Formula & Functional & Remark & Young modulus [GPa] \\
\hline
a-Al-La-Sr-O (cation ratio Al:La:Sr = 46:42:12) & ML-r2SCAN+rVV10 & a learned potential made the glass & 87 \\
a-Y-Ba-O (cation ratio Y:Ba = 71:29) & ML-r2SCAN+rVV10 & a learned potential made the glass & 74 \\
a-Zr27.8Hf3.8La3.1O60.1N5.2 & ML-r2SCAN+rVV10 & a learned potential made the glass & 135 \\
a-Al-Ca-Si-O (cation ratio Al:Ca:Si = 49:42:9) & ML-r2SCAN+rVV10 & a learned potential made the glass & 92 \\